These calculated values have been blurred a little, so none is exact

formula  case  method  remark  binding energy (positive if they attract) (Mg_Zr(0) + Sr_Zr(-2) → Mg_Zr–Sr_Zr(-2)) [eV]
baddeleyite (ZrO2)  magnesium–strontium defect pair (MgZr–SrZr)  approximate DFT-HSE06  the host may rearrange around Mg_Zr–Sr_Zr(-2)  1.37